{"compound": "K7RbNa4P4", "space_group": "P6_3/m, no. 176", "method": "ML-r²SCAN", "m_n* parallel to the (001) plane [m₀]": 0.243}
{"compound": "Ba4P2O", "space_group": "I4/mmm, no. 139", "method": "ML-r2SCAN+rVV10", "m_n* parallel to the (001) plane [m₀]": 0.217}
{"compound": "K3ClI2", "space_group": "P-3m1", "method": "ML-r2SCAN+rVV10", "m_n* parallel to the (001) plane [m₀]": 0.38}
{"compound": "Ba3Sr3Sb2P4", "space_group": "P-62m, no. 189", "method": "ML-r2SCAN+rVV10", "m_n* parallel to the (001) plane [m₀]": 1.18}
{"compound": "K2Rb5AgGe2Sb4", "space_group": "R-3m, no. 166", "method": "ML-r2SCAN+rVV10", "m_n* parallel to the (001) plane [m₀]": 0.75}
{"compound": "Cs2TlPb2Br7", "space_group": "I4/mmm", "method": "ML-r2SCAN+rVV10", "m_n* parallel to the (001) plane [m₀]": 0.229}
{"compound": "CuInI4", "space_group": "I-4, no. 82", "method": "ML-r2SCAN+rVV10", "m_n* parallel to the (001) plane [m₀]": 0.52}
{"compound": "NaMgScSe3", "space_group": "R3m", "method": "ML-r²SCAN", "m_n* parallel to the (001) plane [m₀]": 0.64}
{"compound": "NaAgReF6", "space_group": "P-31c, no. 163", "method": "ML-r2SCAN+rVV10", "m_n* parallel to the (001) plane [m₀]": 5.9}
{"compound": "Rb2SnF6", "space_group": "P-3m1, no. 164", "method": "ML-r²SCAN", "m_n* parallel to the (001) plane [m₀]": 0.65}
{"compound": "Rb3K(SeO3)2", "space_group": "P-3m1, no. 164", "method": "ML-r²SCAN", "m_n* parallel to the (001) plane [m₀]": 1.57}
{"compound": "Na2BeZrSe4", "space_group": "I-4, no. 82", "method": "ML-r²SCAN", "m_n* parallel to the (001) plane [m₀]": 1.48}
{"compound": "Ba2InNbO6", "space_group": "P-3m1", "method": "ML-r²SCAN", "m_n* parallel to the (001) plane [m₀]": 1.46}
{"compound": "RbKPbBr6", "space_group": "P312, no. 149", "method": "ML-r2SCAN+rVV10", "m_n* parallel to the (001) plane [m₀]": 1.15}
{"compound": "RaFeF4", "space_group": "I4/mcm, no. 140", "method": "ML-r2SCAN+U", "m_n* parallel to the (001) plane [m₀]": 0.90}
{"compound": "LuFeTeO6", "space_group": "P-31c", "method": "ML-r2SCAN+U", "m_n* parallel to the (001) plane [m₀]": 12.4}
{"compound": "MgSbTe2I", "space_group": "R-3m, no. 166", "method": "ML-r²SCAN", "m_n* parallel to the (001) plane [m₀]": 0.198}
{"compound": "AcMgSiH", "space_group": "P3m1", "method": "ML-r²SCAN", "m_n* parallel to the (001) plane [m₀]": 0.36}
{"compound": "Tl2CdMnBr6", "space_group": "R-3, no. 148", "method": "ML-r2SCAN+rVV10", "m_n* parallel to the (001) plane [m₀]": 0.45}
{"compound": "Sr3Cr4O9", "space_group": "R3", "method": "ML-r²SCAN", "m_n* parallel to the (001) plane [m₀]": 5.1}
{"compound": "NaNpW2O8", "space_group": "I-4, no. 82", "method": "ML-r²SCAN", "m_n* parallel to the (001) plane [m₀]": 2.03}
{"compound": "Sr3ErRhO6", "space_group": "R-3c, no. 167", "method": "ML-r²SCAN", "m_n* parallel to the (001) plane [m₀]": 7.4}
{"compound": "Tl2SeF2Cl4", "space_group": "I4/m, no. 87", "method": "ML-r2SCAN+rVV10", "m_n* parallel to the (001) plane [m₀]": 0.94}
{"compound": "CaIF", "space_group": "P4/nmm, no. 129", "method": "ML-r²SCAN", "m_n* parallel to the (001) plane [m₀]": 0.77}